Properties predicted by machine learning for possibly hypothetical materials (not simulated directly).

ML-r²SCAN with HSE06 band edges gives P on the S site in rhombohedral S1 Se3 Zn4 [R3m] (in the growth regime where the defect forms most readily) (remark: further charges may be stable) a defect formation energy with EF halfway between the VBM and CBM of 0.3 eV.